Rough figures, taken from calculations and perturbed at random

formula	symmetry	case	functional	migration barrier (along [0 1 0]) [eV]
Al2O3	C2/m	C interstitial migration, θ-phase, q = -2	approximate DFT-r2SCAN	0.94